At the ML model of a dielectric-dependent hybrid+SOC level, CaSnO3/BaHf0.5Ti0.5O3 on La0.5Y0.5ScO3(001) (remark: this method failed a lab check) shows a valence band offset of the first layer with respect to the second layer of -0.7 eV.
According to ML-HSE06 hybrid DFT, the (20-1) surface of PmP2O6Br in P21/c (from the bulk band edges) (remark: 4f levels left out) has an ionization potential of 8.9 eV.
At the ML-r2SCAN meta-GGA level, K2RbVSe2O2 in P-1 shows a CBM effective mass of 5 m0.
According to ML-r2SCAN meta-GGA, amorphous Fe80Nb11Cu9 (remark: a learned potential made the glass) has a formation energy relative to the pure elements of 0.2 eV atom⁻¹.